Values estimated by a neural network for materials that may not exist (not calculations):

Crystal	Space group	System	Method	Remark	Result
rhombohedral Y₂ScO₃N	#160	interstitial O (Oᵢ), in the growth that favours it most	ML-r²SCAN with HSE06 band edges	further charges may be stable	midgap formation energy 1.79 eV
trigonal PtS₅	#164	Sc-on-Pt substitution (ScPt), in the growth that favours it most	ML-r²SCAN+rVV10 with HSE06 band edges	further charges may be stable	midgap formation energy 0.46 eV
orthorhombic Ca₆Si₂C	#63	Fe interstitial (Feᵢ)	an ML model of the study of a defect (r²SCAN, against HSE06's band edges)	further charges may be stable	energy of formation of the defect with the Fermi energy at the gap centre, in the growth limit that favours it 1.64 eV
hexagonal Mg₃LaN₃	#194	Al-on-Mg substitution (AlMg), in the growth that favours it most	ML-r²SCAN with HSE06 band edges	further charges may be stable	midgap formation energy -0.34 eV
tetragonal Na₅TaWS₈	#81	Ta-site vacancy (VTa), in the growth that favours it most	ML-r²SCAN with HSE06 band edges	further charges may be stable	midgap formation energy 1.83 eV
monoclinic Tl₂PbUSe₄	#10	Sb-on-Pb substitution (SbPb), in the growth that favours it most	ML-r²SCAN with HSE06 band edges	further charges may be stable	midgap formation energy 0.35 eV
trigonal caesium hexafluoroiridate(IV)	#164	Ge-on-Ir substitution (GeIr)	an ML model of the study of a defect (r²SCAN, against HSE06's band edges)	further charges may be stable	energy of formation of the defect with the Fermi energy at the gap centre, in the growth limit that favours it 0.75 eV
trigonal calcium magnesium nitride	#164	C-on-N substitution (CN), in the growth that favours it most	ML-r²SCAN with HSE06 band edges	further charges may be stable	midgap formation energy 2.05 eV
trigonal SrCa(CO₃)₂	#150	interstitial O (Oᵢ), in the growth that favours it most	ML-r²SCAN with HSE06 band edges	further charges may be stable	midgap formation energy 1.76 eV
rhombohedral tin(IV) sulfide	#166	Br-on-S substitution (BrS), in the growth that favours it most	ML-r²SCAN+rVV10 with HSE06 band edges	further charges may be stable	midgap formation energy 0.16 eV
triclinic MgMoO₄·H₂O	#2	Be-on-Mg substitution (BeMg), in the growth that favours it most	ML-r²SCAN with HSE06 band edges	further charges may be stable	midgap formation energy 0.92 eV
hexagonal tungsten(IV) selenide	#194	H interstitial (Hᵢ)	an ML model of the study of a defect (r²SCAN+rVV10, against HSE06's band edges)	further charges may be stable	energy of formation of the defect with the Fermi energy at the gap centre, in the growth limit that favours it 1.71 eV
monoclinic MgCdO₂	#8	Cl-on-O substitution (ClO), in the growth that favours it most	ML-r²SCAN with HSE06 band edges	further charges may be stable	midgap formation energy -0.34 eV
trigonal titanium(IV) sulfide	#164	Rh-on-Ti substitution (RhTi), in the growth that favours it most	ML-r²SCAN+rVV10 with HSE06 band edges	further charges may be stable	midgap formation energy 0.71 eV
GdBr2Cl	C2/m	K on Gd's site	an ML model of the study of a defect (r²SCAN+rVV10, against HSE06's band edges, with one trapped carrier's self-interaction removed)	further charges may be stable	energy of formation of the defect with the Fermi energy at the gap centre, in the growth limit that favours it 1.23 eV
rhombohedral Mg₃MoO₆	#148	Mo-site vacancy (VMo), in the growth that favours it most	ML-r²SCAN with HSE06 band edges	further charges may be stable	midgap formation energy 7.92 eV
Ti2Rh2SbAs	Pm	Ca on As's site, in the growth that favours it most	ML-r²SCAN with HSE06 band edges	further charges may be stable	midgap formation energy 2.22 eV
IrF3	R-3c	interstitial H, in the growth that favours it most	ML-r²SCAN with HSE06 band edges	further charges may be stable	midgap formation energy 2.26 eV
cubic cadmium(II) sulfide	#216	Cd-site vacancy (VCd), in the growth that favours it most	ML-r²SCAN with HSE06 band edges	further charges may be stable	midgap formation energy 2.22 eV
tetragonal CoSc₂O₄	#91	Pd-on-Sc substitution (PdSc), in the growth that favours it most	ML-r²SCAN with HSE06 band edges	further charges may be stable	midgap formation energy 1.06 eV
tetragonal AgCu₉Be₅Si₅Te₂₀	#82	H interstitial (Hᵢ)	an ML model of the study of a defect (r²SCAN+rVV10, against HSE06's band edges)	further charges may be stable	energy of formation of the defect with the Fermi energy at the gap centre, in the growth limit that favours it 1.32 eV
Cu2Al2SeO3	C2	Se on O's site, in the growth that favours it most	ML-r²SCAN with HSE06 band edges	further charges may be stable	midgap formation energy 1.56 eV
orthorhombic LaDyO₂Cl₂	#51	F-on-O substitution (FO), in the growth that favours it most	ML-r²SCAN with HSE06 band edges	further charges may be stable	midgap formation energy -1.60 eV
cubic IrPS	#198	Br-on-S substitution (BrS), in the growth that favours it most	ML-r²SCAN with HSE06 band edges	further charges may be stable	midgap formation energy 1.99 eV
tetragonal magnesium silicon arsenide	#115	N-on-As substitution (NAs), in the growth that favours it most	ML-r²SCAN with HSE06 band edges	further charges may be stable	midgap formation energy 2.03 eV
HfZr3Sn4O12	P1	F on O's site	an ML model of the study of a defect (r²SCAN+rVV10, against HSE06's band edges, with one trapped carrier's self-interaction removed)	further charges may be stable	energy of formation of the defect with the Fermi energy at the gap centre, in the growth limit that favours it 0.42 eV
cubic RhAlSe	#198	O-on-Se substitution (OSe), in the growth that favours it most	ML-r²SCAN with HSE06 band edges	further charges may be stable	midgap formation energy 3.21 eV
cubic Al₈Sb₇P	#216	P on the Sb site (PSb), in the growth that favours it most	ML-r²SCAN with HSE06 band edges	further charges may be stable	midgap formation energy 0.07 eV
Rb3GePSe7	P-1	Cl on Se's site, in the growth that favours it most	ML-r²SCAN+rVV10 with HSE06 band edges	further charges may be stable	midgap formation energy 1.06 eV
monoclinic scandium sesquisulfide	#12	Cl-on-S substitution (ClS), in the growth that favours it most	ML-r²SCAN with HSE06 band edges	further charges may be stable	midgap formation energy -0.56 eV
hexagonal CuZrO₂	#194	interstitial Zr (Zrᵢ), in the growth that favours it most	ML-r²SCAN with HSE06 band edges	further charges may be stable	midgap formation energy 6.60 eV
trigonal Ba₂Al₂Se₅	#164	Tb-on-Ba substitution (TbBa), in the growth that favours it most	ML-r²SCAN+rVV10 with HSE06 band edges	further charges may be stable	midgap formation energy 0.15 eV